Surrogate-model predictions

Within estimated HSE06, a chlorine atom at an interstitial site beside beryllium in place of one gallium atom in wurtzite GaN (remark: shallow levels aren't counted) is found to have an energy of the 0/-1 transition below the conduction band bottom of 0.17 eV.

Within ML-predicted HSE06, an In_Hf substitution paired with a K atom at an interstitial site in polar orthorhombic HfO2 in Pca21 (remark: shallow levels aren't counted) is found to have a CBM-referenced depth of ε(+1/0) of 5.63 eV.

Within surrogate HSE06, a complex of Li at an interstitial site and the P-on-Si substitution at nearest-neighbour separation in quartz (SiO2) in P3221 (remark: shallow levels aren't counted) is found to have a CBM-referenced depth of ε(+2/0) of 3.47 eV.

A complex of substitutional W on the Ga site and F substituting for O at nearest-neighbour separation in β-Ga2O3 in C2/m was studied in surrogate HSE06 (remark: shallow levels aren't counted), where its depth of the +4/+3 level below the CBM equals 2.78 eV.